{"compound": "NaInAg3", "space_group": "#11", "system": "(112) slab", "method": "ML-r2SCAN", "specific surface energy [J/m²]": 0.62}
{"compound": "BiMo7", "space_group": "#12", "system": "(201) slab", "method": "ML-r2SCAN", "specific surface energy [J/m²]": 1.85}
{"compound": "SrBi2O6", "space_group": "#162", "method": "ML-r2SCANh", "high-frequency relative permittivity": 3.82}
{"compound": "ZrMn2", "space_group": "#194", "system": "(21-30) slab", "method": "ML-r2SCAN", "specific surface energy [J/m²]": 2.01}
{"compound": "Nb2Pd5Pt5", "space_group": "C2/m", "method": "ML-r2SCAN", "predicted E_gap [eV]": 0.00}
{"compound": "Pt", "space_group": "Fm-3m", "system": "dilute Mo solute", "method": "ML-r2SCAN", "solution energy relative to the elemental solute [eV]": -1.81}
{"compound": "Mo2Co3Ir3", "space_group": "#187", "method": "ML-r2SCAN", "Drude plasma energy ħΩ_p [eV]": 3.05}
{"compound": "CH3CoK3O7Nb2", "space_group": "#11", "method": "ML-r2SCAN+rVV10 and HSE06", "low-frequency dielectric constant": 10.8}
{"compound": "HgP6ON10", "space_group": "#128", "method": "ML-HSE06", "predicted E_gap [eV]": 3.68}
{"compound": "β-In0.25Ga1.75O3/β-Al0.75Ga1.25O3 on β-InScO3(−201)", "method": "an ML model of a dielectric-dependent hybrid + SOC", "remark": "this method failed a lab check", "valence band lineup (β-In0.25Ga1.75O3 measured from β-Al0.75Ga1.25O3) [eV]": 0.09}
{"compound": "bct In(101) deposited on matlockite-type BaHCl(001)", "method": "ML-r2SCAN+rVV10", "remark": "this method failed a lab check", "work per unit area to separate the interface into two free surfaces [J/m²]": 0.30}
{"compound": "BaV2F8", "space_group": "#12", "method": "ML-r2SCAN+U", "effective mass of a hole (m*h) [m₀]": 18.7}
{"compound": "Na4TeCl2", "space_group": "#139", "system": "(001) slab", "method": "ML-r2SCAN", "valence band maximum below the vacuum level [eV]": 4.56}
{"compound": "BaTa2O6", "space_group": "Pbam", "method": "ML-r2SCAN", "heat of formation [eV per atom]": -3.29}
{"compound": "InxAl1−xAs (x = 0.5)/In0.25Al0.75As0.6875Sb0.3125 (substrate: InAs(001))", "method": "ML-HSE06 + SOC", "remark": "this method failed a lab check", "valence band lineup (In0.5Al0.5As measured from In0.25Al0.75As0.6875Sb0.3125) [eV]": -0.17}
{"compound": "PbGeO3/LaAlO3 (substrate: LaAlO3(001))", "method": "an ML model of a dielectric-dependent hybrid + SOC", "remark": "this method failed a lab check", "conduction band lineup (LaAlO3 measured from PbGeO3) [eV]": 3.73}
{"compound": "Fe3Pd", "space_group": "#123", "system": "Fe vacancy migration, path: the easiest", "method": "ML-r2SCAN on a learned potential's paths", "activation energy for migration [eV]": 0.62}
{"compound": "Mg2V2O7", "space_group": "Immm", "system": "Mg migration by the vacancy mechanism, charge: 3, path: the easiest", "method": "ML-HSE06 on a learned potential's paths", "activation energy for migration [eV]": 1.01}
{"compound": "Fr3K6Y2Ta2Fe3O20", "space_group": "#13", "method": "ML-r2SCAN", "predicted E_gap [eV]": 0.35}
{"compound": "LaRhBe4", "space_group": "#55", "system": "(011) slab", "method": "ML-r2SCAN", "work function φ [eV]": 3.00}
{"compound": "lithium in ruthenium at 800 K", "method": "ML-r2SCAN", "ΔG_seg at grain boundaries [eV]": -0.50}
{"compound": "layered hexagonal MgMoN2(10-10) deposited on tetragonal BaCu2O2(001)", "method": "ML-r2SCAN+rVV10", "remark": "this method failed a lab check", "work per unit area to separate the interface into two free surfaces [J/m²]": 1.63}
{"compound": "LaAs5", "space_group": "#191", "system": "La and As on each other's sites, charge: 0", "method": "ML-r2SCAN", "antisite pair formation energy (nearby sites) [eV]": 2.46}
{"compound": "α-W(111)/rhombohedral Cs2O(0001) stack", "method": "ML-r2SCAN+rVV10 with HSE06 band edges", "remark": "this method failed a lab check", "ΦBn [eV]": 1.60}
{"compound": "ZnGeO3", "space_group": "R-3", "system": "Al on Zn's site", "method": "ML-r2SCAN with HSE06 band edges", "remark": "further charges may be stable", "(0/+) defect level above the top of the valence band [eV]": 4.46}
{"compound": "Tl2UCl5F", "space_group": "#8", "method": "ML-r2SCAN+rVV10", "predicted E_gap [eV]": 1.13}
{"compound": "YSc2N3", "space_group": "#164", "system": "Zr_Y center", "method": "ML-r2SCAN with HSE06 band edges", "remark": "further charges may be stable", "(−/0) defect level above the top of the valence band [eV]": 1.29}
{"compound": "Fm-3m LiCl(100) on I4/mmm BaO2(001)", "method": "ML-r2SCAN+rVV10 with HSE06 band edges", "valence band lineup (LiCl measured from BaO2) [eV]": -1.71}
{"compound": "CaGa3Al", "space_group": "#107", "method": "ML-PBEsol + SOC", "bulk resistivity at room temperature [μΩ-cm]": 22.1}
{"compound": "C8H32N4O16P4", "space_group": "P-1", "method": "ML-r2SCAN+rVV10", "heat of formation [eV per atom]": -0.93}
{"compound": "CoHf3N2", "space_group": "P63/mmc", "system": "(10-11) surface", "method": "ML-r2SCAN+rVV10", "work function φ [eV]": 3.62}
{"compound": "Li12Fe5CuRhAu7", "space_group": "#6", "system": "(100) slab", "method": "ML-r2SCAN+rVV10", "specific surface energy [J/m²]": 1.01}